At the ML-r2SCAN shifted to the HSE06 gap level, triclinic CuCaYH₆ (P1̄) shows a direct absorption at 589 nm of 0.0 per μm.

According to ML-r2SCAN+rVV10 shifted to the HSE06 gap, rhombohedral lithium zirconium chloride (Li₂ZrCl₆) (R3̄) has a direct absorption at 589 nm of 0.0 per μm.

According to ML-r2SCAN shifted to the HSE06 gap, KCuHfSe3 (Cmcm) has a direct absorption at 589 nm of 5.2 per μm.

According to ML-r2SCAN shifted to the HSE06 gap, Mg2O(SeO4) (C2/c) has a direct absorption at 589 nm of 0.0 per μm.